Within ML-r²SCAN+D3, a-Si–Se–S (24 at.% Si, 58 at.% Se and 18 at.% S) (remark: a learned potential made the glass) is found to have an E$_{form}$ of -0.4 eV atom⁻¹.

Within ML-r²SCAN+D3, a-Ge–Si–Se (58 at.% Ge, 11 at.% Si and 31 at.% Se) (remark: a learned potential made the glass) is found to have an E$_{form}$ of -0.1 eV atom⁻¹.

Within ML-r2SCAN meta-GGA, amorphous Si83Ta17 oxide (remark: a learned potential made the glass) is found to have an E$_{form}$ of -2.9 eV atom⁻¹.

Within ML-r²SCAN+D3, a-Bi–Sb–S (16 at.% Bi, 31 at.% Sb and 53 at.% S) (remark: a learned potential made the glass) is found to have an E$_{form}$ of -0.2 eV atom⁻¹.

a-As–Sb–Te–S (12 at.% As, 26 at.% Sb, 28 at.% Te and 34 at.% S) was studied in ML-r²SCAN+D3 (remark: a learned potential made the glass), where its E$_{form}$ equals -0.1 eV atom⁻¹.

amorphous Se54Ge11S35 was studied in ML-r²SCAN+D3 (remark: a learned potential made the glass), where its E$_{form}$ equals 0.0 eV atom⁻¹.

a-Ga–As–S (10 at.% Ga, 59 at.% As and 31 at.% S) was studied in ML-r²SCAN+D3 (remark: a learned potential made the glass), where its E$_{form}$ equals -0.1 eV atom⁻¹.

Within ML-r2SCAN meta-GGA, amorphous silicon titanium yttrium oxynitride (Si$_{0.57}$Ti$_{0.31}$Y$_{0.12}$O$_{1.052}$N$_{0.592}$) (remark: a learned potential made the glass) is found to have an E$_{form}$ of -2.3 eV atom⁻¹.